Machine-learning estimates, not calculations

## monoclinic HfO2, P on Hf's site next to Zr on Hf's site
estimated HSE06 results
stabilization energy of the pair in P_Hf(-3) + Zr_Hf(0) → P_Hf–Zr_Hf(-3): 0.12 eV

## 4H-SiC, complex of B at a C site and substitutional Sn on the Si sublattice
ML-predicted HSE06 results
stabilization energy of the pair in B_C(0) + Sn_Si(0) → B_C–Sn_Si(0): 0.44 eV